ordered Mn3Al1.5Ga1.5N in P-62m, No. 189 by ML-r2SCAN -> elastic stiffness C12 50 GPa
WMgLu2O4N2 in P2_1, No. 4 by ML-r2SCAN -> elastic stiffness C12 119 GPa
SnAu8S8 in P-4m2, No. 115 by ML-r2SCAN -> elastic stiffness C12 39 GPa
Ce3Ru4Ni12 in P1 by ML-r2SCAN -> elastic stiffness C12 133 GPa
ordered Sr3.5Ca0.5Bi7C in P4/mbm, No. 127 by ML-r2SCAN+rVV10 -> elastic stiffness C12 28 GPa
PbNiSi2O6 in C2/c by ML-r2SCAN+U -> elastic stiffness C12 73 GPa
C6H8O4Ag in P-1, No. 2 by ML-r2SCAN+rVV10 -> elastic stiffness C12 16 GPa
MnCo2B30Ru7 in Immm, No. 71 by ML-r2SCAN -> elastic stiffness C12 155 GPa
CdGaAsS in Pca21 by ML-r2SCAN+rVV10 -> elastic stiffness C12 46 GPa
Au2Li2N3H3F5 in C2/c, No. 15 by ML-r2SCAN -> elastic stiffness C12 26 GPa
Nb4In4AsS7 in I4mm by ML-r2SCAN -> elastic stiffness C12 44 GPa
MnAs12Si4O27 in P-3, No. 147 by ML-r2SCAN -> elastic stiffness C12 15 GPa
Ga3Zr5Hf in P6_3/mcm, No. 193 by ML-r2SCAN -> elastic stiffness C12 81 GPa
VCeS3 in P2_1/c, No. 14 by ML-r2SCAN+U -> elastic stiffness C12 49 GPa
Cu5Ba7O12 in P3m1, No. 156 by ML-r2SCAN+U -> elastic stiffness C12 65 GPa
Al6Co2Pt in P-62m, No. 189 by ML-r2SCAN -> elastic stiffness C12 115 GPa
Ti2Pd9Sb in P4/mmm by ML-r2SCAN -> elastic stiffness C12 149 GPa
PtPd2AlSc8Lu in P4/mmm, No. 123 by ML-r2SCAN -> elastic stiffness C12 58 GPa
Zr4Mn3GeRh8 in P4/mmm, No. 123 by ML-r2SCAN -> elastic stiffness C12 135 GPa
RhIrZr2 in Pmc2_1, No. 26 by ML-r2SCAN -> elastic stiffness C12 159 GPa
SrSe6Ga2 in P4/mmm, No. 123 by ML-r2SCAN -> elastic stiffness C12 23 GPa
SnMgLa2 in P4/mmm, No. 123 by ML-r2SCAN -> elastic stiffness C12 34 GPa
double perovskite UMgSr2O6 by ML-r2SCAN -> elastic stiffness C12 88 GPa
MoMg2BaN4 in Pmn2_1, No. 31 by ML-r2SCAN -> elastic stiffness C12 83 GPa